Values estimated by a neural network for real and hypothetical materials (not calculations).

ordered Ba₀.₅Sr₁.₅Cu₃AuSe₄ [Pnma] was studied in ML-r²SCAN, where its birefringence equals 0.241.
Within ML-r²SCAN, Ba₂Pd₆SnGa [R-3m] is found to have a cohesive energy of 4.14 eV/atom.
Within ML-r²SCAN+rVV10 with HSE06 band edges, Bi₂Al₄O₉ (001) with an YH₂ (111) overlayer (remark: this method failed a lab check) is found to have a hole barrier of 3.07 eV.
Within ML-r²SCAN+rVV10, Ta8Zn [I4/mmm] is found to have a Young's modulus of 150 GPa.